Learned estimates of DFT results for possibly hypothetical materials

| crystal | symmetry | case | functional | remark | result |
|---|---|---|---|---|---|
| ordered Se0.5S2.5Zn2 | R3m, no. 160 | - | ML-HSE06 with spin-orbit coupling where it matters, averaged at 300 K, over all directions | - | average hole effective mass (HSE06) 0.91 m₀ |
| La0.42Al0.41Zr0.09Ti0.08Ox glass | - | - | ML-r2SCAN meta-GGA | a learned potential made the glass | ε(0) 18.0 |
| AgMg(110) on Y2O3(110) (bixbyite structure) | - | - | ML-r²SCAN+rVV10 | this method failed a lab check | interfacial cleavage energy 1.09 J m⁻² |
| AlLu3O6 | Cmc21, no. 36 | - | ML-HSE06 hybrid DFT | - | ε∞ 3.57 |
| AlAs/InxAl1−xAs (x = 0.5625) interface on Si0.25Ge0.75(001) | - | - | ML-HSE06+SOC | this method failed a lab check | conduction-band edge of In0.5625Al0.4375As above that of AlAs -0.05 eV |
| Pt2ScTb | P4/mmm, no. 123 | - | ML-r2SCAN meta-GGA | - | plasma energy ħω_p 6.61 eV |
| Pd3Ta2Se4S4 | Pbam, no. 55 | at 300 K | ML-r²SCAN+rVV10 | - | isotope-pure lattice thermal conductivity (LTC) 13.2 W/m·K |
| Co12AsP3Pd15Au5 | P-3m1, no. 164 | - | ML-r2SCAN meta-GGA | - | heat of formation -0.13 eV atom⁻¹ |